Properties predicted by machine learning for real and hypothetical materials

Q: What does ML-r2SCAN+rVV10 give for amorphous Sn0.07Sb0.23Se0.7 (remark: a learned potential made the glass)?
A: The ρ is 5.0 g/cc.